Estimated by a model fitted to DFT

Crystal	Theory	Remark	Interfacial work of separation [J/m²]
Pt3Ge2(100) [Pnma]/NdNbO4(22-1) [C2/c]	ML-r2SCAN+rVV10	this method failed a lab check: work of separation	1.24
Nb(110) [Im-3m]/TaAs(001) [I41md]	ML-r2SCAN+rVV10	-	4.93
Cu3Al(001) [Pmmn]/HfRu(100) [Pm-3m]	ML-r2SCAN+rVV10	-	4.02
P63/mmc BaAgP(0001) on Pnnm RuSb2(110)	ML-r2SCAN+rVV10	-	0.78
R3c BiFeO3(11-20) on Pnma YScO3(100)	ML-r2SCAN+rVV10	-	2.81
P4/mmm TiAlN2(001) [rock salt (100)] on I4/mcm TlInSe2(211)	ML-r2SCAN+rVV10	this method failed a lab check: work of separation	1.04
GeTe(11-20) [R3m]/Li3NbO4(110) [I-43m]	ML-r2SCAN+rVV10	-	0.53
Sr4P2O(001) [I4/mmm]/Ag2ZnSnS4(001) [I-42m]	ML-r2SCAN+rVV10	-	1.29
Co2FeSi(110) [Fm-3m]/NaInSe2(10-14) [R-3m]	ML-r2SCAN+rVV10	this method failed a lab check: work of separation	1.22
Pd3P2S8(0001) [P-3m1]/Ca3AsN(110) [Pnma]	ML-r2SCAN+rVV10	-	0.71
Pnma SrNbO3(010) on R-3c Zr3O(10-11)	ML-r2SCAN+rVV10	-	2.45
V3Ge(100) [Pm-3n]/ZrGeO4(001) [I41/a]	ML-r2SCAN+rVV10	this method failed a lab check: work of separation	2.55
IrGe(011) [Pnma]/YPt2(100) [Fd-3m]	ML-r2SCAN+rVV10	-	3.29
SrH2(100) [Pnma]/CuSbS2(100) [Pnma]	ML-r2SCAN+rVV10	-	1.02
LaPb3(110) [Pm-3m]/NiAl(111) [Pm-3m]	ML-r2SCAN+rVV10	-	2.22
Ca(100) [Fm-3m]/PrPt2(110) [Fd-3m]	ML-r2SCAN+rVV10	-	2.58